Surrogate-model predictions

ML-predicted r²SCAN+rVV10 run on Ho(0001)/Pd2Si(0001) stack finished: ideal work of separation (W_sep) = 3.8 J m⁻²
ML-predicted r²SCAN+rVV10 run on P-3m1 PtTe2(0001) on P63/mmc Nb2GaC(0001) finished: ideal work of separation (W_sep) = 2.34 J m⁻²
ML-predicted r²SCAN+rVV10 run on P212121 ZnO2H2(001) on P63mc AlN(10-10) finished: ideal work of separation (W_sep) = 2.35 J m⁻²
ML-predicted r²SCAN+rVV10 run on Fm-3m Na2O(111) on R-3m RbLuO2(0001) finished: ideal work of separation (W_sep) = 0.45 J m⁻²
ML-predicted r²SCAN+rVV10 run on TiAl(110)/hexagonal ZnS(10-10) [4H polytype] stack (remark: this method failed a lab check: work of separation) finished: ideal work of separation (W_sep) = 1.43 J m⁻²
ML-predicted r²SCAN+rVV10 run on Sn(110)/CdCN2(01-12) stack (remark: this method failed a lab check: work of separation) finished: ideal work of separation (W_sep) = 0.47 J m⁻²
ML-predicted r²SCAN+rVV10 run on Cu(110)/Y2C3(110) stack finished: ideal work of separation (W_sep) = 2.5 J m⁻²
ML-predicted r²SCAN+rVV10 run on Pd2B(101)/tetragonal PbTiO3(210) stack (remark: this method failed a lab check: work of separation) finished: ideal work of separation (W_sep) = 1.19 J m⁻²
ML-predicted r²SCAN+rVV10 run on Ta2GaC(0001)/ZrTe3(10-1) stack finished: ideal work of separation (W_sep) = 2.76 J m⁻²
ML-predicted r²SCAN+rVV10 run on Fd-3m ZrW2(100) on Fm-3m LaN(100) (remark: this method failed a lab check: work of separation) finished: ideal work of separation (W_sep) = 2.82 J m⁻²
ML-predicted r²SCAN+rVV10 run on BaMoO4(001)/KMgH3(100) stack finished: ideal work of separation (W_sep) = 0.52 J m⁻²
ML-predicted r²SCAN+rVV10 run on PbBr2(001)/hexagonal MoTe2(0001) stack finished: ideal work of separation (W_sep) = 0.25 J m⁻²
ML-predicted r²SCAN+rVV10 run on Pm-3m ErMg(110) on Pmmn Cu3Al(100) finished: ideal work of separation (W_sep) = 2.78 J m⁻²
ML-predicted r²SCAN+rVV10 run on V(110) deposited on MoB2(10−14) (remark: this method has passed no lab check, and failed one on pairs that react) finished: separation work = 5.14 J m⁻²
ML-predicted r²SCAN+rVV10 run on fcc Co(110)/Gd3BiO3(100) stack (remark: this method failed a lab check: work of separation) finished: ideal work of separation (W_sep) = 2.43 J m⁻²
ML-predicted r²SCAN+rVV10 run on Ru2Si(001)/GaGeTe(0001) stack (remark: this method failed a lab check: work of separation) finished: ideal work of separation (W_sep) = 0.81 J m⁻²